Estimated by a model fitted to DFT

| Compound | Theory | Remark | Result |
|---|---|---|---|
| F-43m YNiBi(110) on P-4m2 HgCdTe2(001) [zincblende (100)] | surrogate r²SCAN+rVV10 | - | work of interfacial separation 1.12 J m⁻² |
| orthorhombic Sn2S3(001)/cubic BaF2(111) stack | surrogate r²SCAN+rVV10 | - | work of interfacial separation 0.3 J m⁻² |
| hexagonal Ru(10-10)/orthorhombic Ru4Si3(010) stack | surrogate r²SCAN+rVV10 | - | work of interfacial separation 4.81 J m⁻² |
| hexagonal Dy(10-10)/tetragonal K2HgO2(001) stack | surrogate r²SCAN+rVV10 | this method failed a lab check: work of separation | work of interfacial separation 1.48 J m⁻² |
| hexagonal InN(0001)A/trigonal SrMg2N2(0001) stack | surrogate r²SCAN+rVV10 | - | work of interfacial separation 2.46 J m⁻² |
| Pmmm KAuO2(001) on I4/mmm Sr2ZnN2(001) | surrogate r²SCAN+rVV10 | - | work of interfacial separation 0.2 J m⁻² |
| CuZn(110) on SrO-ended SrTiO3(001) (cubic perovskite structure) | surrogate r²SCAN+rVV10 | this method failed a lab check: a work of adhesion's change between two substrates | work of separation (WoS) 0.82 J m⁻² |
| orthorhombic TaB(010)/tetragonal NdOCl(001) stack | surrogate r²SCAN+rVV10 | this method failed a lab check: work of separation | work of interfacial separation 1 J m⁻² |